TaGeBaOx glass (Ta:Ge:Ba = 70:19:11) by ML-r2SCAN+rVV10 (remark: a learned potential made the glass) -> density 6.8 g/cm3
monoclinic Cs₂Al₂BSe₂S₃ [C2/m, no. 12], V_S defect by ML-r2SCAN+rVV10 with HSE06 band edges (remark: further charges may be stable) -> (+1/0) CTL above the VBM 1.2 eV
triclinic Bi₄Ta₂O₁₁(010) surface [P1̄, no. 2], from the bulk band edges by ML-HSE06 -> ionization energy 6.0 eV
Y3Sc3RuTe2 [P-62m] by ML-r²SCAN -> bulk modulus B0 70 GPa
tetragonal Au₅Cu₄Al [P4/mmm, no. 123] by ML-r²SCAN -> estimated bandgap energy 0.0 eV
tetragonal Ti₃Co₂Cu₂Sb₄ [P4̄m2, no. 115] by ML-r²SCAN -> bulk modulus B0 119 GPa
Y3Tm3CuBi2N [Fmm2], (010) surface by ML-r²SCAN -> surface energy per unit area 0.9 J m-2
Ge–Si–Se glass (7 at.% Ge, 2 at.% Si and 91 at.% Se) by ML-r2SCAN+D3 (remark: a learned potential made the glass) -> energy of formation (E_form) 0.0 eV atom⁻¹
PtSn2 on Si(111), with segregated Sr by ML-r²SCAN -> interface energy per unit area 0.3 J m-2
monoclinic Ba₂Yb(BO₃)₂I(001) surface [P2₁/m, no. 11], from the bulk band edges by ML-r²SCAN -> ionization energy 5.0 eV
rubidium fluoride (100) deposited on cubic strontium zirconate (100) by ML-r2SCAN+rVV10 with HSE06 band edges -> valence band lineup (RbF measured from SrZrO₃) -3.2 eV
BaInSiOx glass (Ba:In:Si = 57:33:10) by ML-r2SCAN+rVV10 (remark: a learned potential made the glass) -> modulus of elasticity 50 GPa
TiNi3 on O-terminated diamond(110) by ML-r2SCAN with HSE06 band edges (remark: this method failed a lab check) -> n-type Schottky barrier height 3.6 eV
hexagonal Zr₃TiN [P6₃mc, no. 186] by ML-r²SCAN -> Drude plasma frequency 2.1 eV
cubic Mg₈Ni₄B [Fd3̄m, no. 227] by ML-r²SCAN -> estimated bandgap energy 0.0 eV
silicon(100) deposited on Ca₂ZnN₂(110) by ML-r2SCAN+rVV10 with HSE06 band edges -> valence band lineup (Si measured from Ca₂ZnN₂) 0.9 eV
monoclinic Pb₁₅Zr₁₆PoO₄₈ [Cm, no. 8] by ML-r²SCAN -> bulk modulus B0 108 GPa
orthorhombic GaGeAs(010) surface [Imm2, no. 44] by ML-r2SCAN+rVV10 -> surface energy per unit area 0.9 J m-2
orthorhombic CsTeF₅ [P2₁2₁2, no. 18] by ML-GW (G0W0 from HSE06) -> estimated bandgap energy 9.2 eV
orthorhombic Cu₂RhSe₃ [Cmc2₁, no. 36] by ML-r²SCAN -> estimated bandgap energy 0.0 eV
zirconium carbide (100) contact to 1L molybdenum diselenide by ML-r2SCAN+rVV10 with HSE06 band edges (remark: this method failed a lab check) -> n-type Schottky barrier height 0.3 eV
rhodium/diamond(100) by ML-r²SCAN -> interface energy per unit area 3.7 J m-2
KTaₓSb₁₋ₓO₃ (x = 0.5)/potassium niobate heterojunction on AgTaO₃(001) by an ML model of a dielectric-dependent hybrid + spin-orbit coupling (remark: this method failed a lab check) -> conduction band lineup (KNbO₃ measured from KTa₀.₅Sb₀.₅O₃) -1.9 eV
monoclinic BaGeSe₂ [P2₁/m, no. 11] by ML-HSE06 -> estimated bandgap energy 1.8 eV
BSiTaOx glass (B:Si:Ta = 49:37:14) by ML-r2SCAN+rVV10 (remark: a learned potential made the glass) -> modulus of elasticity 45 GPa
orthorhombic RhIr₂Al₃ [Pmna, no. 53] by ML-r²SCAN -> formation energy from the elements -1.1 eV atom⁻¹
monoclinic La₂Si₂Al(101̄) surface [C2/c, no. 15] by ML-r²SCAN -> vacuum work function 3.1 eV
orthorhombic La₂Rh₄Pb₃ [Cmce, no. 64], neutral V_La defect, La-rich by ML-r²SCAN -> defect formation energy 3.8 eV
monoclinic Ag₄BSb₃F₂₀ [C2, no. 5] by ML-DD-r2SCANH with spin-orbit coupling -> estimated bandgap energy 5.4 eV
monoclinic LaMg₂Cu₂ [C2/m, no. 12] by ML-r²SCAN -> bulk modulus B0 54 GPa
zirconia/VMo interface by ML-r²SCAN (remark: a learned potential made the glass; this method failed a lab check) -> effective work function (EWF) 4.0 eV
hexagonal Gd₄Y₃TiAu₄C [P6/mmm, no. 191] by ML-r²SCAN -> Drude plasma frequency 2.0 eV